Machine-learning estimates, not calculations

RbF (100) [Fm$\bar{3}$m] with a LiC (011) [Immm] overlayer by surrogate r2SCAN+rVV10 => work of separation 0.33 J/m²
BaMg$_{2}$Bi$_{2}$ (0001) [P$\bar{3}$m1] with a MoTe$_{2}$ (0001) [P6$_{3}$/mmc] overlayer by surrogate r2SCAN+rVV10 => work of separation 0.36 J/m²